Estimated by a model fitted to DFT

sapphire (Al2O3), Zr on Al's site next to interstitial N | ML-predicted HSE06 (remark: shallow levels aren't counted) | energy of the -1/-2 transition above the valence band top 7.67 eV
rhombohedral perovskite LaAlO3, Hf substituting for Al next to substitutional Sr on the Al sublattice | surrogate HSE06 (remark: shallow levels aren't counted) | thermodynamic charge transition level (+2/+1) from the valence band 0.53 eV
HfO2 (space group Pca21), Fe interstitial next to a Fe interstitial | ML-estimated HSE06 | equilibrium binding energy at the host's own trapped hole's level -3.64 eV
low quartz (SiO2), C_O-Li_Si pair | ML-predicted HSE06 (remark: shallow levels aren't counted) | charge transition level (-3/-5) below the conduction band minimum 0.36 eV
orthorhombic Si2N2O, nearest-neighbour pair of the P-on-Si substitution and the Ca_Si substitutional defect | surrogate HSE06 | energy lowering upon pairing, Ca_Si(+1) + P_Si(+1) → Ca_Si–P_Si(+2) 0.31 eV
zinc-blende GaAs, Fe_i-H_i pair | surrogate HSE06 | binding energy for E_F pinned at mid-gap 0.57 eV
bixbyite Sc2O3, Nb_Sc-Y_Sc complex | estimated HSE06 (remark: shallow levels aren't counted) | transition level above valence band (0/-1) 5.43 eV
β-Ga2O3 (space group C2/m), nearest-neighbor pair of substitutional Mo on the Ga sublattice and a Ba atom occupying a Ga site | ML-predicted HSE06 | binding energy (positive if they attract) (Ba_Ga(-1) + Mo_Ga(0) → Ba_Ga–Mo_Ga(-1)) 0.07 eV
SiGe, ordered as zinc blende (the real alloy is random), Se occupying one Si site next to substitutional Re on the Si site | ML-predicted HSE06 (remark: shallow levels aren't counted) | E(+1/0) − E_VBM 0.77 eV
rutile GeO2 (space group P42/mnm), first-neighbour pair formed by Li at a site normally held by Ge and a single Li interstitial | ML-HSE06 | binding energy (positive if they attract) (Fermi level at the valence band's top) 0.48 eV
4H-SiC (space group P63mc), boron substituting for carbon next to substitutional platinum on the silicon sublattice | ML-HSE06 | complex binding energy for total charge +1 1.97 eV
α-Ge, complex of an extra, interstitial C atom and interstitial Co | estimated HSE06 (remark: shallow levels aren't counted) | +1/0 transition level relative to the CBM (downward) 0.4 eV
B1 MgO, In on Mg's site next to In on Mg's site | ML-HSE06 | binding energy associated with In_Mg(0) + In_Mg(+1) → In_Mg–In_Mg(+1) 0.01 eV
bixbyite Y2O3, complex of Li replacing an Y atom and an extra, interstitial Ni atom | surrogate HSE06 | binding energy (Fermi level at the conduction band's bottom) 0.45 eV
ZrSiO4, interstitial Ga with charge +3, zircon-type | ML-predicted r2SCAN | kinetic barrier to long-range diffusion 0.33 eV
diamond, single Al atom replacing C directly beside an extra K atom between lattice sites | ML-predicted HSE06 (remark: shallow levels aren't counted) | +1/0 thermodynamic level below the CBM 4.82 eV